Estimates from a network trained on simulations for known or invented materials (not calculations)

FH3O12Sr5 (space group No. 4) by ML-HSE => birefringence 0.020
Mg2GaFeO5 (space group P212121) by ML-HSE => birefringence 0.038
LaMg2N4P (space group No. 121) by ML-HSE => birefringence 0.053
S4SiSr2 (space group No. 40) by ML-r2SCAN and r2SCAN+rVV10 => birefringence 0.040
BaMg3O4 (space group No. 31) by ML-HSE => birefringence 0.017
IF7 (iodine(VII) fluoride) (space group No. 41) by ML-r2SCAN and r2SCAN+rVV10 => birefringence 0.020
Sr2CaWO6 (space group R32) by ML-r²SCAN => birefringence 0.017
N2Pm4Te3 (space group No. 62) by ML-HSE => birefringence 0.114
BaSnV2O8 (space group C2/m) by ML-r²SCAN => birefringence 0.082
C2H12F6N2O6P2U2 (space group No. 2) by ML-r2SCAN+rVV10 and HSE06 => birefringence 0.069
Tl2CaNiF6 (space group Fm-3m) by ML-HSE => birefringence 0.006
S3ScSi (space group No. 3) by ML-r2SCAN and r2SCAN+rVV10 => birefringence 0.415